Rb2Ag2ZrO4 in P21/c by ML-r2SCAN meta-GGA → shear elastic modulus 13 GPa
Sn3Ge2Te6 in R-3m by ML-r2SCAN+rVV10 → shear elastic modulus 13 GPa
rhombohedral Ce₄ZrO₁₀ in R3̄m by ML-r2SCAN meta-GGA → shear elastic modulus 84 GPa
orthorhombic In₈Te₉W₃O₄₈ in C222 by ML-r2SCAN meta-GGA → shear elastic modulus 68 GPa
ThPa3Ti10Te4 in P4mm by ML-r2SCAN meta-GGA → shear elastic modulus 44 GPa
CaGa4SnS8 in Pccm by ML-r2SCAN meta-GGA → shear elastic modulus 21 GPa
tetragonal UOBr₄ in I4/m by ML-r2SCAN+rVV10 → shear elastic modulus 9 GPa
FrCuP2Ru in Cmmm by ML-r2SCAN meta-GGA → shear elastic modulus 25 GPa
tetragonal ordered Sr₀.₇₅Ba₀.₂₅ in P4/mmm by ML-r2SCAN meta-GGA → shear elastic modulus 6 GPa
trigonal Pd₅Bi in P3̄m1 by ML-r2SCAN meta-GGA → shear elastic modulus 32 GPa
TlAg(BF4)2 in R-3 by ML-r2SCAN meta-GGA → shear elastic modulus 6 GPa
tetragonal Cu₃Cr₄VTe₈ in P4̄2m by ML-r2SCAN+rVV10 → shear elastic modulus 18 GPa
orthorhombic TiWSi₄ in F222 by ML-DFT (PBEsol) → shear elastic modulus 140 GPa
hexagonal CsCo₂Bi in P6₃/mmc by ML-r2SCAN+rVV10 → shear elastic modulus 17 GPa
Ba5Ti3Ge2O15 in Pm-3m by ML-r2SCAN meta-GGA → shear elastic modulus 109 GPa
tetragonal Ir₂WO₆ in P4₂/mnm by ML-r2SCAN meta-GGA → shear elastic modulus 91 GPa